Formula  Symmetry  Case  Functional  Remark  Result
I41md NbAs(101) on Fm-3m TaN(100)  -  -  ML-r²SCAN+rVV10  this method failed a lab check  ideal work of separation (W_sep) 2.43 J/m²
P4 Si1 Sn1 Zn2  I-4, no. 82  Al at the Zn position, in the growth that favours it most  ML-r²SCAN with HSE06 band edges  further charges may be stable  formation energy ΔEf with the Fermi level at the center of the bandgap 0.17 eV
Co3 La1 Ti2  P-3m1, no. 164  -  ML-r2SCAN meta-GGA  -  estimated VBM–CBM gap 0.00 eV
As2 O7 Tl4  C2, no. 5  -  ML-HSE06 hybrid DFT  -  estimated VBM–CBM gap 3.44 eV
FeCo5Sn4  P4/mmm  (110) surface  ML-r2SCAN meta-GGA  -  ΔE_ads(CO) at the r²SCAN level -1.95 eV
C4 Cr4 Pa1  I4/m, no. 87  neutral C vacancy, C-rich  ML-r2SCAN meta-GGA  -  E_form 1.73 eV
amorphous 46.9TiO2·38.9SiO2·8La2O3·6.3Y2O3  -  -  ML-r²SCAN with HSE06's shift  a learned potential made the glass; this method failed a lab check  estimated Tauc gap 4.45 eV
O4 Si1 Sr2  P2_1/m, no. 11  Sr self-interstitial  ML-r²SCAN with HSE06 band edges  further charges may be stable  acceptor ionization energy (0/−1) 5.85 eV
In1 Sb1  F-43m, no. 216  Mn at the In position, in the growth that favours it most  ML-r²SCAN+rVV10 with HSE06 band edges  further charges may be stable  formation energy ΔEf with the Fermi level at the center of the bandgap 0.64 eV
cubic ZrB12(111) on top of palmierite-type Sr3V2O8(0001)  -  -  ML-r²SCAN+rVV10  this method failed a lab check  ideal work of separation (W_sep) 1.27 J/m²
monolayer HfSe2 on VTe2  -  -  ML-r²SCAN+rVV10 with HSE06 band edges  this method failed a lab check  electron barrier height 0.27 eV
a-Ta28Si72 (2.717 g/cc)  -  -  ML-r²SCAN+rVV10  a learned potential made the glass  modulus of elasticity in tension 174 GPa